ML-r²SCAN, from the Fermi surface predicts that YAu4Zn2Al (R-3m, no. 166) has a mean intraband plasma frequency of 6.14 eV.
ML-r2SCAN predicts that Pr2ZnGe4 (Pnma, no. 62) has an E_form of -0.64 eV/atom.
ML-r²SCAN+rVV10 predicts that melt-quenched amorphous Si0.74B0.15Zr0.11O1.93 (remark: a learned potential made the glass) has a material density of 2.45 g cm⁻³.
ML-r²SCAN+rVV10 predicts that F-43m CdSe(100) on P-4m2 InGaAs2(001) [zincblende (100)] (remark: this method failed a lab check) has a work of interfacial separation of 1.36 J m⁻².